According to ML-r2SCAN+rVV10, BaCaTe$_{2}$ (space group P4/mmm) has an electron mass (along c) of 0.4 m_e.

At the ML-r2SCAN meta-GGA level, NaYGe2O6 (space group P21/c) shows an electron mass (along c) of 0.4 m_e.

At the ML-r2SCAN meta-GGA level, Nb2TeO2F4 (space group C2/m) shows an electron mass (along c) of 1.1 m_e.

At the ML-r2SCAN+rVV10 level, Ba$_{2}$SrMg$_{3}$Te$_{6}$ (space group P2$_{1}$) shows an electron mass (along c) of 0.6 m_e.

According to ML-r2SCAN meta-GGA, BiLuTe$_{3}$ (space group R-3c) has an electron mass (along c) of 0.9 m_e.

According to ML-r2SCAN meta-GGA, RbSbTeO6 (space group P312) has an electron mass (along c) of 0.8 m_e.

According to ML-r2SCAN meta-GGA, Li$_{3}$NaS$_{2}$ (space group Ibam) has an electron mass (along c) of 0.4 m_e.

According to ML-r2SCAN meta-GGA, OsSi$_{2}$P$_{4}$ (space group Pc) has an electron mass (along c) of 0.5 m_e.

At the ML-r2SCAN meta-GGA level, Fr$_{2}$Cs$_{2}$Cu$_{3}$F$_{10}$ (space group Cc) shows an electron mass (along c) of 12 m_e.

At the ML-r2SCAN+rVV10 level, NaPaBr$_{4}$ (space group C2/m) shows an electron mass (along c) of 1.0 m_e.

At the ML-r2SCAN meta-GGA level, Ag$_{2}$CdSiS$_{4}$ (space group I-42m) shows an electron mass (along c) of 0.24 m_e.

At the ML-r2SCAN+rVV10 level, CsRb$_{2}$CaCl$_{5}$ (space group Immm) shows an electron mass (along c) of 0.5 m_e.

According to ML-r2SCAN meta-GGA, VS(PS4) (space group P4/n) has an electron mass (along c) of 4 m_e.

At the ML-r2SCAN meta-GGA level, CaB$_{8}$O$_{11}$(OH)$_{4}$ (space group P2$_{1}$) shows an electron mass (along c) of 0.6 m_e.

According to ML-r2SCAN meta-GGA, Na$_{11}$BAu$_{2}$S$_{8}$ (space group Pmmn) has an electron mass (along c) of 0.8 m_e.

According to ML-r2SCAN+U, SrLaScTiO$_{6}$ (space group Pc) has an electron mass (along c) of 1.2 m_e.